These calculated values have been blurred a little, so none is exact

- polar orthorhombic HfO2 (space group Pca21), complex of Ti on the Hf site and N on the O site (Ti_Hf–N_O): approximate HSE transition level (+1/+3) above Ev 1.71 eV
- wurtzite GaN (space group P63mc), complex of interstitial N and S on the N site (N_i–S_N): approximate HSE donor level (0/+1) above Ev 1.4 eV